Q: What does ML-r2SCAN give for orthorhombic PtRhTe₂ [Amm2]?
A: The estimated band gap is 0.00 eV.

Task: estimate the ML-HSE06 + spin-orbit coupling result for the junction between In₀.₁₈₇₅Ga₀.₈₁₂₅P₀.₅Sb₀.₅ and In₀.₂₅Al₀.₇₅As₀.₅Sb₀.₅, strained to GaAs (001) (remark: this method failed a lab check).
Answer: hole barrier from the first layer into the second 0.08 eV